Surrogate-model predictions

In2O3 (Ia-3), Ti migration by the interstitial mechanism, bixbyite, charge +2 / estimated r2SCAN / migration barrier 1.61 eV
ZnS (F-43m), F migration by the interstitial mechanism, zinc-blende, charge -1 / ML-estimated r2SCAN / migration barrier 1.17 eV
nickel disilicide (Fm-3m), diffusion of silicon-site silver via silicon vacancies, fluorite-type / ML-estimated r2SCAN / migration barrier 1.79 eV
YAG (Ia-3d), tungsten interstitial migration, garnet, +1 charge state / estimated r2SCAN / migration barrier 1.2 eV
HfO2 (Pca21), Ni migration by the vacancy mechanism, polar orthorhombic, on Hf's site, paired with a vacancy of Hf, charge +2 / ML-estimated HSE06 / migration barrier 2.9 eV
GeO2 (P42/mnm), Fe migration by the interstitial mechanism, rutile, charge +1 / ML-HSE06 / migration barrier 0.37 eV
Ge (Fd-3m), Sb migration by the interstitial mechanism, diamond-cubic, charge 0 / estimated r2SCAN / migration barrier 0.76 eV
aluminum arsenide, silicon interstitial migration, -1 charge state / estimated HSE06 / migration barrier 1 eV
nickel, diffusion of nickel-site bismuth via nickel vacancies / ML-r2SCAN / migration barrier 1.45 eV
ZrSiO4 (I41/amd), Se migration by the vacancy mechanism, zircon-type, on O's site, paired with a vacancy of O, charge -2 / ML-predicted r2SCAN / migration barrier 4.39 eV
boron nitride (F-43m), beryllium interstitial migration, zinc-blende, neutral / ML-r2SCAN / migration barrier 1.53 eV
tungsten diselenide (P6<sub>3</sub>/mmc), bismuth interstitial migration, bulk 2H, neutral / estimated HSE06 / migration barrier 1.27 eV
boron arsenide (F-43m), titanium interstitial migration, zinc-blende, +2 charge state / surrogate HSE06 / migration barrier 2.58 eV
copper(I) oxide (Pn-3m), manganese interstitial migration, cuprite, +1 charge state / ML-estimated r2SCAN / migration barrier 0.61 eV
ZnTe (F-43m), Sr migration by the interstitial mechanism, zinc-blende, charge +2 / surrogate r2SCAN / migration barrier 1.27 eV
tin monoxide (P4/nmm), indium interstitial migration, tetragonal, +1 charge state / surrogate r2SCAN / migration barrier 0.68 eV